compound & method & remark & formation energy [eV/atom] \\
\hline
amorphous Sn–Ge–Se (15 at.% Sn, 76 at.% Ge and 9 at.% Se) & ML-r²SCAN+rVV10 & a learned potential made the glass & 0.11 \\
amorphous LaSiTaOx (La:Si:Ta = 72:21:7) & ML-r²SCAN+rVV10 & a learned potential made the glass & -3.58 \\
amorphous Si0.345C0.655:H (16 at.% H, 2.333 g/cm3) & ML-r²SCAN+rVV10 & a learned potential made the glass & 0.32 \\
amorphous AlZrBCaOx (Al:Zr:B:Ca = 44:23:20:13) & ML-r²SCAN+rVV10 & a learned potential made the glass & -3.23 \\